- Os (0001)/CrB-structured VB (101): ML-r2SCAN+rVV10 (remark: this method failed a lab check) work of separation (WoS) 5.16 J m-2
- Zr (0001)/Si3N4 (0001) (β-silicon nitride type): ML-r2SCAN+rVV10 (remark: this method failed a lab check) work of separation (WoS) 3.64 J m-2
- Ru (0001)/B-terminated aluminium diboride-structured AlB2 (0001): ML-r2SCAN+rVV10 (remark: this method failed a lab check) work of separation (WoS) 4.66 J m-2
- CuAu (101)/BaO-terminated cubic perovskite-structured BaTiO3 (001): ML-r2SCAN+rVV10 (remark: this method failed a lab check) work of separation (WoS) 0.64 J m-2